Estimated by a model fitted to DFT

When the AgScSe$_2$(10$\bar{1}$0)/Bi$_2$GeTe$_4$(0001) interface is calculated with ML-predicted r²SCAN+rVV10, the work of separation is 0.3 J/m².

We ran ML-predicted r²SCAN+rVV10 on the α-W(100)/CaCN$_2$(11$\bar{2}$0) interface (remark: this method failed a lab check: work of separation) and found that its work of separation is 1.8 J/m².